Sr3CaNb2N6 (P3m1); ML-r²SCAN; V/N: 16 Å3/atom
Rh4In3Si (P4/mmm); ML-r²SCAN; V/N: 16 Å3/atom
In4 Mo3 Pd2 Si3 (P4/mmm); ML-r²SCAN; V/N: 17 Å3/atom
Fe22 La1 Sc4 Tc24 (P4/mmm); ML-r²SCAN; V/N: 14 Å3/atom
N2 Y1 (Immm); ML-r²SCAN; V/N: 13 Å3/atom
Co1 Ge1 Ni1 O4 (Imma); ML-r²SCAN+U+rVV10; V/N: 10.1 Å3/atom
Ir1 Mg4 Ru3 (I4/mmm); ML-r²SCAN; V/N: 15 Å3/atom
Li4CdSn2S7 (Cc); ML-r²SCAN; V/N: 23 Å3/atom
Ca1 O5 Si1 W1 (C2/c); ML-r²SCAN+U; V/N: 12 Å3/atom
Ge3 O7 Zn1 (Cc); ML-HSEsol; V/N: 10 Å3/atom
Au2 Cu3 O6 (Cccm); ML-r²SCAN; V/N: 13 Å3/atom
TbNi4Ag (Pnnm); ML-r²SCAN; V/N: 14 Å3/atom
HfSn3O5 (P4mm); ML-r²SCAN; V/N: 16 Å3/atom
ordered Cd$_{0.2}$Zn$_{0.8}$S (I$\bar{4}$m2); ML-r²SCAN; V/N: 21 Å3/atom
MnMg14CoO16 (P4/mmm); ML-r²SCAN+U; V/N: 9.4 Å3/atom
Al1 K1 S1 Te1 (Cc); ML-r²SCAN+rVV10; V/N: 30 Å3/atom
Ac1 Pt2 Zn1 (P6$_3$/mmc); ML-r²SCAN; V/N: 22 Å3/atom
Gd1 Ge1 In1 Pd7 (Cmmm); ML-r²SCAN; V/N: 17 Å3/atom
Be11 Co3 Mg2 (Pm$\bar{3}$m); ML-r²SCAN; V/N: 9.3 Å3/atom
Li1 Mg2 Nb1 O4 (P6$_3$/mmc); ML-r²SCAN; V/N: 9.4 Å3/atom
Ba6 Ga18 In1 O6 S36 Y5 (P1); ML-HSEsol; V/N: 22 Å3/atom
Ag3AsS4 (I-42m); ML-HSE06+D3; V/N: 22 Å3/atom
ScCo2B4 (Immm); ML-r²SCAN; V/N: 8.6 Å3/atom
CaZnAl4 (Pm-3m); ML-r²SCAN; V/N: 19 Å3/atom